{"formula": "N₄Nb₃Sr", "sg": "R3̄m, rhombohedral", "xc": "ML-DFT (r2SCAN)", "predicted energy band gap [eV]": 0.00}
{"formula": "Ba₂GaS₅Y", "sg": "Cmc2₁, orthorhombic", "xc": "ML-r2SCAN+rVV10", "electron effective mass m* [m₀]": 0.41}
{"formula": "CCr₂Mn(101) surface", "sg": "Pnma, orthorhombic", "xc": "ML-DFT-PBEsol", "surface energy [J/m²]": 3.19}
{"formula": "cubic Y₂O₃(110)/orthorhombic Sr₃P₄(010)", "xc": "ML-r2SCAN+rVV10 with HSE06 band edges", "valence band offset E_v(film) − E_v(substrate) [eV]": -3.07}
{"formula": "C₂CaO₆Sr", "sg": "Pmc2₁, orthorhombic", "case": "Li at the Ca position", "xc": "ML-hybrid DFT (HSE06)", "remark": "further charges may be stable", "(0/-1) thermodynamic transition level above the valence band edge [eV]": 0.79}
{"formula": "SiSnAs2S2", "sg": "I422", "xc": "ML-r2SCAN+rVV10", "E_f [eV/atom]": -0.31}
{"formula": "Cs₂O₄W", "sg": "C2/m, monoclinic", "case": "N at the O position", "xc": "ML-hybrid DFT (HSE06)", "remark": "further charges may be stable", "(0/-1) thermodynamic transition level above the valence band edge [eV]": 3.09}
{"formula": "NbO₆PTi", "sg": "P2₁, monoclinic", "xc": "ML-DFT (r2SCAN)", "remark": "without LO-TO splitting", "highest phonon wavenumber at q = 0 (without LO–TO splitting) [cm^-1]": 1038}
{"formula": "B₄La₅Nb₆", "sg": "Pc, monoclinic", "xc": "ML-DFT-PBEsol", "incompressibility [GPa]": 81}
{"formula": "AlSnZr₆", "sg": "P4/mmm, tetragonal", "xc": "ML-DFT (r2SCAN)", "E_f [eV/atom]": -0.34}
{"formula": "crystalline NbTaC2 on amorphous HfSiO4", "xc": "ML-DFT (r2SCAN)", "remark": "a learned potential made the glass", "unrelaxed work of adhesion [J/m²]": 1.18}
{"formula": "AsRbSe₂", "sg": "P2₁/c, monoclinic", "xc": "ML-DFT (r2SCAN)", "E_f [eV/atom]": -0.72}
{"formula": "SrGa2P2", "sg": "P1", "xc": "ML-DD-r2SCANH with spin-orbit coupling", "predicted energy band gap [eV]": 1.25}
{"formula": "Cd₂O₁₂PdRuSm₄", "sg": "P2₁/c, monoclinic", "xc": "ML-DFT (r2SCAN)", "E_f [eV/atom]": -2.42}
{"formula": "NiH₂C₆F₆", "sg": "I4₁/amd, tetragonal", "case": "interstitial Ni", "xc": "ML-r2SCAN with HSE06 band edges", "remark": "further charges may be stable", "(+1/0) thermodynamic transition level above the valence band edge [eV]": 2.32}
{"formula": "Np3Tl3Zn2Ga2F25", "sg": "Immm", "xc": "ML-DFT (r2SCAN)", "incompressibility [GPa]": 51.0}